Estimates for ideal, clean interfaces

Task: estimate the ML-r2SCAN+rVV10 result for I4/mcm Ta2Si(211) on P-6m2 TaN(10-11).
Answer: work per unit area to separate the interface into two free surfaces 4.56 J/m^2